Crystal, Space group, Theory, Result
Nb2PdPt6, C2/m, ML-r²SCAN, plasma energy in r2SCAN 3.3 eV
InIrGaSb, P4mm, ML-r²SCAN, plasma frequency 5.0 eV
chromium vanadium telluride (Cr₂VTe₄), Cm, "ML-r²SCAN+rVV10, from the Fermi surface", mean plasma frequency 1.4 eV
LaZrCu2, P4/mmm, "ML-r²SCAN+D4, from the Fermi surface", mean plasma frequency 4.2 eV